Estimates, from a fitted model

# ML-estimated formation enthalpy [eV/atom]; ML-estimated H_V [GPa]; ML-estimated Young's modulus [GPa]
WO₂.₈₆F₀.₁₄ is -2.20 7.2 170
Ge₄Li₁₃ is -0.36 2.54 57
KO₂Tl is -1.21 2.30 90
Ge₄H₁₂C₉O₇ is -0.46 1.71 19
La₀.₉₄Eu₀.₀₆AlO₃ is -3.73 12.6 280
S₆Te₂Tl₃ is -0.17 0.70 26
Ga₄P₃Sb is -0.42 7.6 120
MnH₁.₉₂F₀.₀₈ is -0.21 3.14 80
Cr₂Cu₃O₈Ti is -1.91 9.1 170
ClCoK₂O₆ is -1.07 2.02 37
NbRb₃S₈ is -0.99 1.31 25
H₂Mg₂O₅Si is -2.59 5.7 110
KP₂Ta is -0.58 3.79 39
Mg₂P is -0.59 3.62 90
AuLi (Fm-3m) is -0.48 1.04 59
Cl₆K₂LaNa is -2.43 0.69 24